Estimated by a model fitted to DFT

monoclinic HfO2, Te_O-Ta_Hf associate by estimated HSE (remark: shallow levels aren't counted) -> trap level Et − Ev (0/1-) 4.82 eV
wurtzite GaN, Cr_i-Sc_Ga associate by ML-predicted HSE -> complex binding energy ((Sc_Ga–Cr_i)^{3+} from Sc_Ga^{0} + Cr_i^{3+}, positive = bound) 0.27 eV